Output of a DFT surrogate for real and hypothetical materials:

Compound & Theory & Remark & Conduction band lineup (second layer measured from the first layer) [eV] \\
\hline
interface of HgxMg1−xSe (x = 0.3125) with InxGa1−xSb (x = 0.0625) on a (110) CdS0.125Se0.875 substrate & ML-HSE06 + SOC & this method failed a lab check & 0.45 \\
interface of AlAs1−xSbx (x = 0.3125) with AlxGa1−xAs (x = 0.25) on a (001) InP substrate & ML-HSE06 + SOC & this method failed a lab check & -0.32 \\
interface of InxGa1−xAs (x = 0.5) with In0.375Al0.625As0.75Sb0.25 on a (001) GaAs substrate & ML-HSE06 + SOC & this method failed a lab check & 0.54 \\
interface of Al0.6875Ga0.3125As0.1875P0.8125 with Al0.875Ga0.125As0.0625P0.9375 on a (001) In0.125Al0.8125Ga0.0625As0.0625P0.9375 substrate & ML-HSE06 + SOC & this method failed a lab check & -0.16 \\